| compound | space group | case | functional | total energy change on exchanging the positions of two nearby atoms [eV] |
|---|---|---|---|---|
| ZrSc$_{2}$PtO$_{6}$ | Cmmm | scandium–oxygen anti-site defect pair, charge: 0 | ML-DFT (r2SCAN) | 9.77 |
| Zn$_{3}$Hf$_{2}$CaSrO$_{9}$ | P2$_{1}$/m | zinc–calcium anti-site defect pair, charge: 0 | ML-DFT (r2SCAN) | 1.34 |